Rough figures, taken from calculations and perturbed at random.

For interstitial H in C (Fd-3m), the approximate DFT-r2SCAN (+1/0) level relative to the valence band maximum is about 1.08 eV.
Within the approximate DFT-HSE06 approximation, the (-1/-2) level relative to the valence band maximum for Si on Ga's site next to a vacancy of Ga in zinc-blende GaP (F-43m) (remark: Si_Ga–v_Ga can rearrange into a lower defect) takes the value about 0.87 eV.
In the approximate DFT-r2SCAN description of an Al$_{\mathrm{Zr}}$-H$_{\mathrm{i}}$ pair in monoclinic ZrO$_2$ (P2$_1$/c), the (0/-2) level relative to the valence band maximum is 3.85 eV.
Approximate DFT-HSE06 predicts the (+2/+1) level relative to the valence band maximum for a Si$_{\mathrm{B}}$-V$_{\mathrm{N}}$ pair in h-BN to be 1.6 eV.
Based on approximate DFT-r2SCAN, the (-1/-3) level relative to the valence band maximum for K on Sn's site next to a vacancy of Sn in α-SnO (P4/nmm) (remark: the host may rearrange around K_Sn–v_Sn(-1); at or just beyond a band edge in HSE06) is estimated at -0.4 eV.
Method: approximate PBE0; property: (+2/+1) level relative to the valence band maximum; structure: Sc on Mg's site next to a vacancy of Mg in MgO (Fm-3m); value: about 0.26 eV.
Entry for a F$_{\mathrm{O}}$ center in corundum (Al$_2$O$_3$): approximate DFT-r2SCAN (+1/-1) level relative to the valence band maximum = about 6.3 eV.
Within approximate PBE0, the (+3/+1) level relative to the valence band maximum for a Nb$_{\mathrm{Hf}}$-S$_{\mathrm{O}}$ pair in monoclinic HfO$_2$ (remark: a level of Nb_Hf–S_O may be missing) comes to 2.10 eV.
Here the (+1/0) level relative to the valence band maximum for a V$_{\mathrm{Si}}$-H$_{\mathrm{i}}$ pair in α-quartz SiO$_2$ (P3$_2$21) is given by approximate PBE0 as 2.66 eV.
In approximate DFT-HSE06, the (-1/-3) level relative to the valence band maximum associated with an Al$_{\mathrm{Zr}}$-Sr$_{\mathrm{Zr}}$ pair in monoclinic ZrO$_2$ (remark: the host may rearrange around Al_Zr–Sr_Zr(-1)) is about 1.9 eV.
